Al7 Ca2 F31 K2 Li4 (R$\bar{3}$m, rhombohedral); ML-HSE06; electronic polarizability volume 27 Å³ per formula unit
CSiO4 (I-4), (112) surface, from the bulk band edges; ML-HSE06; EA 2.3 eV
In1 La1 Mg10 (Pmmm, orthorhombic); ML-r2SCAN; Im(ε) at 633 nm 23
Hf1 Si2 Sn2 Zr3 (P3m1, trigonal); ML-r2SCAN (remark: probably metallic, and in good metals electrons carry most of the heat); κ$_{ph}$,min 0.78 W/m-K
Ni2 S9 Te3 (P2$_{1}$/c, monoclinic); ML-HSE06; estimated smallest valence-to-conduction band separation at the same k-point 1.5 eV
Na2 Pd1 Rh2 S6 (C2/m, monoclinic); ML-r2SCAN shifted to the HSE06 gap; refractive index at 589 nm 4.0
In2 Rb2 S1 Se3 (P3m1, trigonal); ML-r2SCAN+rVV10 shifted to the HSE06 gap; n$_{o}$(589 nm) 2.6
K2 O3 Si1 (P6$_{3}$/mcm, hexagonal); ML-HSE06; estimated smallest valence-to-conduction band separation at the same k-point 5.1 eV